Estimates, from a fitted model

ML-estimated band-gap energy [eV]
FeBiO2Br: 1.9
Cd0.9Sr0.1H2O2: 4.5
Sc2MnI2O11: 2.4
K2AlInSb3: 0.9
Ga0.9As0.1AlTe2: 1.6
Ce0.8Pr0.2O2N0.0042: 3.1
Cu1.504Ag0.096Zn1.25Sn0.98Se4: 1.0
HfBaAg2S4 [I-42m]: 2.0